Estimates for ideal, clean interfaces

With ML-r²SCAN+rVV10, we obtain for P63/mmc Pt2B(0001) on R-3c GaF3(10-14) (remark: this method failed a lab check: work of separation) a work of separation of 0.6 J/m².

With ML-r²SCAN+rVV10, we obtain for trigonal HfS2(0001) grown on cubic LiCl(100) a work of separation of 0.2 J/m².

Calculations on Cmcm CrB(010) on Fm-3m CaS(100) with ML-r²SCAN+rVV10 (remark: this method failed a lab check: work of separation) yield a work of separation of 1.4 J/m².

With ML-r²SCAN+rVV10, we obtain for Fm-3m NbC(100) on Fm-3m Pt(111) a work of separation of 3.3 J/m².

With ML-r²SCAN+rVV10, we obtain for In(101)/Si3N4(10−10) (α-silicon nitride type) (remark: this method failed its lab check) a work of separation of 1.5 J/m².

Calculations on hexagonal Ho(0001) grown on cubic NdMg2(111) with ML-r²SCAN+rVV10 yield a work of separation of 2.4 J/m².

Calculations on P63/mmc RhTe(10-10) on F-43m YPtSb(110) with ML-r²SCAN+rVV10 (remark: this method failed a lab check: work of separation) yield a work of separation of 1.2 J/m².

With ML-r²SCAN+rVV10, we obtain for P-3m1 Co2AlSi2(11-20) on Pnnm PtGe2(101) a work of separation of 2.4 J/m².

Calculations on cubic YSb(100) grown on cubic Ti2C(100) with ML-r²SCAN+rVV10 yield a work of separation of 2.1 J/m².

Calculations on trigonal Ag2F(01-11) grown on tetragonal BaHCl(101) with ML-r²SCAN+rVV10 (remark: this method failed a lab check: work of separation) yield a work of separation of 1.1 J/m².

With ML-r²SCAN+rVV10, we obtain for Al(111)/rutile-type IrO2(110) (remark: this method has passed no lab check, and failed one on pairs that react) a work of separation of 3.5 J/m².

Calculations on cubic GaP(110) grown on orthorhombic CaTiO3(001) with ML-r²SCAN+rVV10 yield a work of separation of 1.2 J/m².

Calculations on Co(0001)/Si-terminated FeSi-type CoSi(111) with ML-r²SCAN+rVV10 (remark: this method has passed no lab check, and failed one on pairs that react) yield a work of separation of 3.9 J/m².

Calculations on Ta(110)/FeSi-type RhSi(001) with ML-r²SCAN+rVV10 (remark: this method has passed no lab check, and failed one on pairs that react) yield a work of separation of 4.2 J/m².

Calculations on Pm-3n Mo3Si(100) on Fm-3m ThN(100) with ML-r²SCAN+rVV10 yield a work of separation of 2.7 J/m².

Calculations on trigonal Li2CeP2(0001) grown on cubic ZnSe(111)A with ML-r²SCAN+rVV10 yield a work of separation of 0.9 J/m².

With ML-r²SCAN+rVV10, we obtain for P4/nmm ZrSiSe(001) on Fm-3m ZrB12(100) a work of separation of 1 J/m².

With ML-r²SCAN+rVV10, we obtain for tetragonal TaRu(110) grown on orthorhombic CrB(111) a work of separation of 4.9 J/m².

With ML-r²SCAN+rVV10, we obtain for Sr(001)/ilmenite-type MgTiO3(10−14) (remark: this method failed a lab check: a work of adhesion's change between two substrates) a work of separation of 1 J/m².

With ML-r²SCAN+rVV10, we obtain for Fm-3m Rb2PtCl6(111) on Fd-3m Si(111) a work of separation of 1.4 J/m².

Calculations on C2/m Al2O3(100) on I-42m Cu2CdGeSe4(001) with ML-r²SCAN+rVV10 yield a work of separation of 0.4 J/m².

With ML-r²SCAN+rVV10, we obtain for tetragonal ZrS(001) grown on HfO2(001) [Pbca] (remark: this method failed a lab check: work of separation) a work of separation of 1.3 J/m².

With ML-r²SCAN+rVV10, we obtain for P213 CoSi(110) on Pm-3m FeNi3(111) a work of separation of 3.7 J/m².

Calculations on cubic Pt(111) grown on cubic PbSe(110) with ML-r²SCAN+rVV10 (remark: this method failed a lab check: work of separation) yield a work of separation of 1.6 J/m².

With ML-r²SCAN+rVV10, we obtain for F-43m BN(111)A on R-3m TlBiTe2(0001) a work of separation of 0.5 J/m².

Calculations on TiN(001)/CrB-type TaB(101) with ML-r²SCAN+rVV10 (remark: this method has passed no lab check, and failed one on pairs that react) yield a work of separation of 2.1 J/m².

With ML-r²SCAN+rVV10, we obtain for trigonal TiSe2(0001) grown on tetragonal Ba2PbO4(001) (remark: this method failed a lab check: work of separation) a work of separation of 0.5 J/m².

With ML-r²SCAN+rVV10, we obtain for P4/mmm TiAl(110) on Pm-3m LuPd(110) a work of separation of 2.4 J/m².

With ML-r²SCAN+rVV10, we obtain for cubic Pb(100) grown on tetragonal Ni2B(211) a work of separation of 2.2 J/m².

Calculations on cubic Ge(111) grown on tetragonal SrWO4(112) with ML-r²SCAN+rVV10 yield a work of separation of 0.8 J/m².

With ML-r²SCAN+rVV10, we obtain for trigonal TiTe2(0001) grown on hexagonal Zr5Al3C(10-11) a work of separation of 1.5 J/m².

With ML-r²SCAN+rVV10, we obtain for tetragonal Ga2AsP(100) [zincblende (110)] grown on cubic BAs(110) a work of separation of 1.2 J/m².